Machine-learning estimates, not calculations

| Crystal | Theory | Remark | W_sep [J m-2] |
|---|---|---|---|
| cubic ZrRh3 (111) deposited on rhombohedral Sb2Te2Se (0001) | estimated r2SCAN+rVV10 | this method failed a lab check: work of separation | 1.7 |
| cubic ScAl3 (110) deposited on L12 ThRh3 (110) | estimated r2SCAN+rVV10 | - | 5.3 |
| cubic HfW2 (100) deposited on tetragonal CuMnAs (001) | estimated r2SCAN+rVV10 | - | 4.5 |
| Fd-3m LaPt2(111) on Pa-3 PdSb2(100) | estimated r2SCAN+rVV10 | - | 2.2 |
| rhombohedral Bi (0001) deposited on orthorhombic Pt3Ge2 (100) | estimated r2SCAN+rVV10 | - | 1.4 |
| P63/mmc TaS2(0001) on R-3 MgTiO3(0001) | estimated r2SCAN+rVV10 | this method failed a lab check: work of separation | 0.6 |
| Zn(0001) on B-ended NbB2(0001) (aluminium diboride structure) | estimated r2SCAN+rVV10 | this method has passed no lab check, and failed one on pairs that react | 1.8 |
| Aea2 Si2CN4(100) on C2/m HgCdO2(11-1) | estimated r2SCAN+rVV10 | - | 1.3 |